compound & space group & theory & IP [eV] \\
\hline
LiGeSbSe3(01-12) surface & P3m1, No. 156 & ML-r²SCAN+rVV10 & 4.9 \\
CoAl2InAs4(102) surface & I-42m, No. 121 & ML-r²SCAN+rVV10 & 5.2 \\